At the ML-r²SCAN+rVV10 and HSE06 level, triclinic C$_{16}$H$_{15}$BrN$_2$OS$_2$ in P$\bar{1}$, #2 shows a high-frequency dielectric constant ε$_∞$ of 3.19.

At the ML-r2SCAN level, S on P's site in GaP in P63mc (remark: further charges may be stable) shows an E(+1/0) - E$_{VBM}$ of 2.12 eV.

At the ML-r2SCAN level, RaTa4Sn4Te3O22 in P42/m shows an ε$_∞$ (r2SCAN) of 4.94.

According to ML-r²SCAN+rVV10, amorphous 89TiO$_2$·11HfO$_2$ (remark: a learned potential made the glass) has a formation energy per atom of -3.35 eV atom⁻¹.

According to ML-r²SCAN+D3, amorphous Al$_{10}$Ge$_{27}$Te$_{41}$Se$_{22}$ (remark: a learned potential made the glass) has a predicted bandgap energy with band tails omitted of 1.17 eV.

At the ML-HSE06 with spin-orbit coupling level, LiZrSc8Mn2AgSe17 in P21/m shows a predicted band gap of 1.30 eV.

According to an ML model of a learned potential, amorphous Al$_{0.68}$Si$_{0.32}$O$_{1.126}$N$_{0.356}$ has a dens. of 2.84 g/cm³.

According to ML-HSE06, monoclinic RbCrP$_2$Se$_2$S$_5$ in C2, #5 has a predicted band gap of 2.86 eV.

According to ML-r²SCAN on a learned potential's paths, Te interstitial migration in orthorhombic CuNiTe$_3$ in Cmc2$_1$, #36 (path: the easiest) has a migration barrier of 0.21 eV.

According to ML-r²SCAN+rVV10, the Al(100) (Fm$\bar{3}$m)/Tm(10$\bar{1}$1) (P6$_3$/mmc) interface, lattice match 3 (remark: this method failed a lab check) has a separation work of 2.75 J/m2.

According to ML-r²SCAN with hybrid band edges, amorphous Nb0.8N0.2O2.5 on 4H-SiC (remark: a learned potential made the glass; this method failed a lab check) has a CBO (insulator relative to the semiconductor) of -0.11 eV.

At the ML-r2SCAN level, orthorhombic Na$_2$MnCl$_4$ in Pbam, #55 shows a formation enthalpy of -1.88 eV atom⁻¹.

According to ML-r²SCAN with HSE06 band edges, an AuIn$_2$/4H-SiC(000$\bar{1}$) Schottky junction (remark: this method failed a lab check) has a Schottky barrier to the conduction band of 2.32 eV.

According to ML-r²SCAN+D3, amorphous Ge$_{32}$Si$_6$Te$_{62}$ (remark: a learned potential made the glass) has a predicted bandgap energy with band tails omitted of 0.95 eV.

At the ML model of the study of a defect (r²SCAN, against HSE06's band edges) level, interstitial Na in Ca4GeN4 in P21/c (remark: further charges may be stable) shows a defect formation energy (DFE) with E$_F$ at the center of the band gap, under defect-favoring growth conditions of 1.22 eV.

At the ML-DD-RSH-CAM level, N on F's site in Ag2HfF6 in P-62m (remark: further charges may be stable) shows an E(0/-1) - E$_{VBM}$ of 3.93 eV.

At the ML-r²SCAN+rVV10 with HSE06 band edges level, monolayer SnO on Ca2N (remark: this method failed a lab check) shows a Schottky barrier to the conduction band of 1.60 eV.

At the ML-r²SCAN+rVV10 level, monoclinic ordered Sr$_{0.5}$Ca$_{0.5}$Br$_2$(110) surface in P2/c, #13 shows an IP of 7.26 eV.

At the ML-r2SCAN level, K7Er6IrSe14 in R-3 shows a bulk modulus of 41.6 GPa.

According to ML-r2SCAN, orthorhombic La$_2$TiGe$_5$Pd$_4$(010) surface in Pmc2$_1$, #26 has a vacuum work function of 4.16 eV.

According to ML-r²SCAN+U, rock-salt MgO(110) surface (from the bulk band edges) has an IP of 5.65 eV.

At the ML model of a learned potential level, amorphous 53TiO$_2$·47MgO shows a dens. of 3.93 g/cm³.

At the ML-r2SCAN level, tetragonal Au$_5$Zn in P4/mmm, #123 shows an unscreened plasma frequency of 8.13 eV.

At the ML-r²SCAN+rVV10 level, BaSiSe3 in P21/c shows a hole eff. mass of 1.56 m₀.

According to ML-r²SCAN+U, with HSE06's ε∞, trigonal AcNiReO$_6$ in P312, #149 has a low-frequency dielectric constant of 24.4.

At the ML-r2SCAN level, CdMn2Se3 in Cc shows a high-frequency dielectric constant ε$_∞$ of 5.95.

According to ML-r²SCAN+rVV10 with HSE06 band edges, GeTe(110) (Fm$\bar{3}$m) covered by LaYO$_3$(100) (Pnma), lattice match 2 has a VBO (film relative to the substrate) of -3.50 eV.

At the ML-r²SCAN with HSE06 band edges level, a Ti-for-Al substitution (Ti$_{\mathrm{Al}}$) in orthorhombic AlF$_3$ in Cmcm, #63 (remark: further charges may be stable) shows an E(+1/0) - E$_{VBM}$ of 5.15 eV.

At the ML-r2SCAN level, the (Ni_Pr + Pr_Ni) defect complex in orthorhombic PrMnCr$_4$Ni$_6$Pd$_{16}$ in Cmmm, #65 (charge: 0) shows an energy required to interchange two atoms on nearby lattice sites of 1.55 eV.

At the ML-r2SCAN level, rhombohedral ordered Hf$_{0.2}$Zr$_{0.8}$C(10$\bar{1}$10) surface in R$\bar{3}$m, #166 shows an oxygen adsorption energy calculated with the r²SCAN functional of -0.27 eV.

At the ML-r²SCAN+U level, cubic Cs$_2$SrNiF$_6$ in Fm$\bar{3}$m, #225 shows a bulk modulus of 57 GPa.

At the ML-r2SCAN level, the (114) surface of CdRh3Zn4 in I4/mmm shows a specific surface energy of 1.42 J/m2.